Output of a DFT surrogate for known or invented materials (not simulated directly):

## tetragonal LiMn2Co6TePd6 [No. 119], (100) face
ML-DFT (r2SCAN) results
work function Φ: 4.25 eV

## Pd(111) on SiC(110) (zinc blende structure)
ML-r2SCAN+rVV10 results
remark: this method failed a lab check
work of separation: 3.75 J/m^2

## SrPdAs [P-6m2], Sr migration by the vacancy mechanism, path: the easiest
ML-r2SCAN+rVV10 on a learned potential's paths results
activation barrier for hopping: 1.66 eV

## tetragonal Pt5LaGe2 [No. 139], single Ge ↔ La site swap, charge: 0
ML-DFT (r2SCAN) results
close anti-site pair energy: 1.82 eV

## Sc3RuC4 on a H-terminated diamond (100) substrate
ML-DFT (r2SCAN) results
interfacial energy γ: 1.68 J/m^2

## TaNi3 on an InGaAs2 (001) substrate
ML-DFT (r2SCAN) results
interfacial energy γ: 1.04 J/m^2

## tetragonal Cu2BaO2 [No. 141], La atom occupying a Cu lattice site
ML-DD-RSH-CAM results
remark: further charges may be stable
ε(+/0) − Ev: 3.10 eV

## rhombohedral NbSr3NaO6 [No. 167], T = 300 K
ML-DFT (r2SCAN) results
lattice thermal conductivity without isotope scattering: 3.8 W m-1 K-1